Properties predicted by machine learning for known or invented materials:

crystal; space group; case; theory; remark; result
orthorhombic Cs₂AgNbS₄; Fddd; -; ML-r²SCAN+rVV10; -; electron effective mass along c 8.1 mₑ
CaNi28Pd4Pt7; P-3; -; ML-r²SCAN; -; Fermi-level spin polarization -69 %
orthorhombic V₂IrZn; Immm; -; ML-r²SCAN; -; minimum unscreened plasma frequency 2.68 eV
orthorhombic Ga₂Te₂Se; Pnnm; -; ML-r²SCAN; -; estimated E_gap with SO coupling 1.42 eV
triclinic BaSi₇P₁₀; P1; at T = 300 K; ML-r²SCAN; -; v_median of heat-carrying phonons 2.94 km/s
triclinic PrMnGeO₅; P1̄; -; ML-r²SCAN+U; 4f levels left out; estimated E_gap with SO coupling 1.54 eV
monoclinic LaPdCu₂; Cc; -; ML-r²SCAN; -; lightness in the CIE L*a*b* color space 76.2
TlZn2IrO2F7; Pm; -; ML-r²SCAN shifted to the HSE06 gap; -; estimated absorption onset energy minus bandgap 0.078 eV